Estimated by a model fitted to DFT

According to estimated HSE06, a defect pair of Mg replacing Al and Na replacing Al in wurtzite AlN (remark: shallow levels aren't counted) has a (+/0) charge transition level above the VBM of 0.35 eV.
At the ML-predicted r2SCAN level, Hf migration by the vacancy mechanism in TiSi2 [Fddd] (C54, on Si's site, paired with a vacancy of Si) shows a migration barrier of 1.67 eV.